Machine-learning estimates, not calculations

According to ML-estimated HSE06, the nearest-neighbour configuration of Te on the O sublattice and an empty Hf lattice site in polar orthorhombic HfO2 (remark: shallow levels aren't counted) has a 0/-2 thermodynamic level (from VBM) of 2.6 eV.